ZnO(10$\bar{1}$0) covered by AuSn was studied in ML-DFT-r2SCAN, where its energy per unit interface area equals 0.88 J/m2.
VB2 on Si(110), with segregated Se was studied in ML-DFT-r2SCAN, where its energy per unit interface area equals 1.30 J/m2.
ZnO(000$\bar{1}$) covered by Lu$_{5}$Si$_{3}$ was studied in ML-DFT-r2SCAN, where its energy per unit interface area equals -5.47 J/m2.
ZnSe(001) covered by ErPt$_{2}$ was studied in ML-DFT-r2SCAN, where its energy per unit interface area equals 0.09 J/m2.
Ta5B6 on AlGaAs2(110) was studied in ML-DFT-r2SCAN, where its energy per unit interface area equals 1.76 J/m2.
Within ML-DFT-r2SCAN, InAs(001) covered by VSi$_{2}$ is found to have an energy per unit interface area of 1.64 J/m2.
Within ML-DFT-r2SCAN, AlGaN$_{2}$(0001) covered by ZrAg is found to have an energy per unit interface area of 0.48 J/m2.
Within ML-DFT-r2SCAN, ZnS(110) covered by ScB$_{12}$ is found to have an energy per unit interface area of 1.57 J/m2.
InAs(001) covered by ScAu was studied in ML-DFT-r2SCAN, where its energy per unit interface area equals -0.14 J/m2.
Within ML-DFT-r2SCAN, AlSb(110) covered by ScIr$_{2}$ is found to have an energy per unit interface area of 0.31 J/m2.
Nb4N5 on CdZnTe2(001) was studied in ML-DFT-r2SCAN, where its energy per unit interface area equals 1.32 J/m2.
Mg2Y on CdTe(001) was studied in ML-DFT-r2SCAN, where its energy per unit interface area equals -0.89 J/m2.
Within ML-DFT-r2SCAN, Os on AlGaN2(0001) is found to have an energy per unit interface area of 2.80 J/m2.
GaP(001) covered by AuIn$_{2}$ was studied in ML-DFT-r2SCAN, where its energy per unit interface area equals 0.90 J/m2.
Within ML-DFT-r2SCAN, O-terminated diamond(110) covered by ZrGe$_{2}$ is found to have an energy per unit interface area of -2.77 J/m2.
Within ML-DFT-r2SCAN, GaSb(110) covered by La$_{2}$Sn$_{5}$ is found to have an energy per unit interface area of 0.07 J/m2.
Within ML-DFT-r2SCAN, AlGaN$_{2}$(000$\bar{1}$) covered by Pd$_{2}$As is found to have an energy per unit interface area of 1.93 J/m2.
Within ML-DFT-r2SCAN, GaSb(110) covered by TiZn$_{2}$ is found to have an energy per unit interface area of 0.74 J/m2.
Within ML-DFT-r2SCAN, AlGaN$_{2}$(000$\bar{1}$) covered by Zr$_{3}$Cu$_{4}$Si$_{2}$ is found to have an energy per unit interface area of -0.39 J/m2.
Within ML-DFT-r2SCAN, Ge(111) covered by InP$_{3}$ is found to have an energy per unit interface area of 0.58 J/m2.
Within ML-DFT-r2SCAN, Si(001) covered by HfPd$_{3}$ is found to have an energy per unit interface area of 0.88 J/m2.
ZrRh3 on Ga2AsSb(001) was studied in ML-DFT-r2SCAN, where its energy per unit interface area equals 0.21 J/m2.
Within ML-DFT-r2SCAN, Zr3Cu4Si2 on Si(111), with segregated C is found to have an energy per unit interface area of 0.58 J/m2.
AlN(0001) covered by CoAl was studied in ML-DFT-r2SCAN, where its energy per unit interface area equals 2.24 J/m2.